compound & symmetry & functional & F_vib including zero-point energy at 50 K [meV/atom] \\
\hline
orthorhombic Cs2KRhF6 & No. 71 & ML-r²SCAN+U & 39 \\
cubic Mo3Mg & No. 223 & ML-r2SCAN & 39 \\
trigonal Zn4CrIn2Te6O & No. 156 & ML-r²SCAN+rVV10 & 24 \\
orthorhombic LaBO3 & No. 63 & ML-r2SCAN & 90 \\
hexagonal Be3La3(BO3)5 & No. 186 & ML-r2SCAN & 104 \\
orthorhombic K2Hf4CoCuSe10 & No. 63 & ML-r2SCAN & 24 \\
LaO2 & I4/m & ML-r²SCAN+U & 52 \\
cubic K3Sn & No. 225 & ML-r²SCAN+rVV10 & 12 \\
tetragonal Ca2HfTiN4 & No. 99 & ML-r2SCAN & 65 \\
HfTeSO2 & Pnma & ML-r2SCAN & 50 \\
stillwellite-type BaBPO5 & - & ML-r2SCAN & 98 \\
orthorhombic Ba2TiIn2Cl2O14 & No. 64 & ML-r2SCAN & 75 \\
Cs3AsO4 & P63 & ML-r2SCAN & 45 \\
monoclinic RuAu(PO4)2 & No. 11 & ML-r²SCAN+U & 89 \\
rhombohedral HgAl4As4S & No. 160 & ML-r2SCAN & 41 \\
orthorhombic Cu2HgGeS4 & No. 63 & ML-r2SCAN & 34 \\
orthorhombic Sr2Sc2O5 & No. 74 & ML-r²SCAN+U & 57 \\
triclinic Pr3Sc2In5Se15 & No. 2 & ML-r2SCAN & 23 \\
As2Au2SO3 & P21/c & ML-r²SCAN+rVV10 & 51 \\
monoclinic Sr3Zn2Ge3Bi6O20 & No. 12 & ML-r²SCAN+U & 56 \\
Y6CuSi3O4 & C2/m & ML-r2SCAN & 45 \\
orthorhombic Sr4(CN2)N2 & No. 62 & ML-r2SCAN & 63 \\
pyrochlore Sm2Sn2O7 & - & ML-r2SCAN & 63 \\
orthorhombic MgW2O5 & No. 63 & ML-r²SCAN+U & 69 \\
rhombohedral Nd(HCO2)3 & No. 160 & ML-r2SCAN & 156 \\
monoclinic As2Te2S & No. 12 & ML-r²SCAN+rVV10 & 23 \\
monoclinic MgMnGa4Se8 & No. 5 & ML-r²SCAN+rVV10 & 30 \\
tetragonal Fe5Ge3 & No. 140 & ML-r2SCAN & 33 \\
rhombohedral Sr4Er3Al3As4O23 & No. 167 & ML-r2SCAN & 72 \\
orthorhombic SnB5O7F3 & No. 36 & ML-r2SCAN & 114 \\
hexagonal CaY4Ge3O13 & No. 173 & ML-r2SCAN & 67 \\
tetragonal Hf4Fe3Ru9CN3 & No. 111 & ML-r2SCAN & 45 \\